InBi$_{3}$Se$_{6}$ in R3m, V$_{\mathrm{Se}}$, at the defect's most favorable μ limit | ML-r²SCAN+rVV10 with HSE06 band edges (remark: further charges may be stable) | formation energy with Fermi level in mid gap: 0.7 eV
yttrium molybdate in Pba2, F$_{\mathrm{O}}$, at the defect's most favorable μ limit | ML-r²SCAN with HSE06 band edges (remark: further charges may be stable) | formation energy with Fermi level in mid gap: 0.4 eV